Surrogate-model predictions

Calculations on a complex of C at a La site and Sr on the La site in hexagonal La2O3 with estimated HSE06 (remark: shallow levels aren't counted) yield a transition level for -4/-6 relative to the VBM of 4.5 eV.
Calculations on the Ga_i defect and one La atom in place of a host Ga atom on neighbouring sites in wurtzite GaN with estimated HSE06 (remark: shallow levels aren't counted) yield a transition level above valence band (+1/-1) of 3.17 eV.
With ML-predicted HSE06, we obtain for the Sb-on-Ga substitution and the Mo-on-Ga substitution on neighbouring sites in monoclinic Ga2O3 (remark: shallow levels aren't counted) a ε(+3/+2) above the valence band maximum of 2.5 eV.
Calculations on iodine on the oxygen site paired with tantalum in place of one zirconium atom in monoclinic ZrO2 with estimated HSE06 (remark: shallow levels aren't counted) yield a 0/-1 level, VBM-referenced of 4.72 eV.
With ML-estimated HSE06, we obtain for the Be_i defect and a single Be interstitial on neighbouring sites in bulk 2H-MoS2 an equilibrium binding energy at the valence band's top of -1.08 eV.
With surrogate HSE06, we obtain for I on O's site next to Ti on Hf's site in HfSiO4 (I41/amd) a binding energy with pair and constituents neutral of 3.54 eV.
With surrogate HSE06, we obtain for P on Sr's site next to interstitial Fe in tetragonal SrTiO3 a binding energy (positive if they attract) (P_Sr(+3) + Fe_i(+3) → P_Sr–Fe_i(+6)) of 0.25 eV.
Calculations on the W_Zr-V_O pair in ZrSiO4 (I41/amd) with ML-estimated HSE06 yield a binding energy for all-neutral constituents of 0.87 eV.